These calculated values have been blurred a little, so none is exact

At the approximate HSE06 level, Ta occupying one Hf site immediately neighbouring Sc substituting for Hf in monoclinic HfO2 shows a pair binding energy (Sc_Hf(-1) + Ta_Hf(-1) → Sc_Hf–Ta_Hf(-2)) of -0.45 eV.